# Output of a DFT surrogate for real and hypothetical materials

With ML-r2SCAN meta-GGA, we obtain for LaIrSc4 (Pmma) a solar absorptance of an opaque sample of 44.1 %.
With ML-r2SCAN meta-GGA, we obtain for AuCu7SiSn3Sr6 (P31m, no. 157) a solar absorptance of an opaque sample of 47.0 %.
With ML-r2SCAN meta-GGA, we obtain for O4RaRuSr (I4mm, no. 107) a solar absorptance of an opaque sample of 71.5 %.
With ML-r2SCAN meta-GGA, we obtain for Zr4Co3N (I4/mmm) a solar absorptance of an opaque sample of 48.3 %.
Calculations on P4PtRhY2 (Amm2, no. 38) with ML-r2SCAN meta-GGA yield a solar absorptance of an opaque sample of 48.3 %.
Calculations on Ag11CuLa (C2/m, no. 12) with ML-r2SCAN meta-GGA yield a solar absorptance of an opaque sample of 24.9 %.
Calculations on AsAu3La5Pd6Si4 (Cmce, no. 64) with ML-r2SCAN meta-GGA yield a solar absorptance of an opaque sample of 48.2 %.
With ML-r2SCAN meta-GGA, we obtain for IrNi4Si3Y2 (P-4m2, no. 115) a solar absorptance of an opaque sample of 40.2 %.
With ML-r2SCAN meta-GGA, we obtain for Si28Ta (I-43m, no. 217) a solar absorptance of an opaque sample of 63.0 %.
Calculations on Ag2Au3Mg4MnY8 (P3m1, no. 156) with ML-r2SCAN meta-GGA yield a solar absorptance of an opaque sample of 40.3 %.
With ML-r2SCAN meta-GGA, we obtain for Ca2Hg2Zn3Al (Cm) a solar absorptance of an opaque sample of 33.3 %.
With ML-r2SCAN meta-GGA, we obtain for Pt2CuBi4 (R-3m) a solar absorptance of an opaque sample of 30.0 %.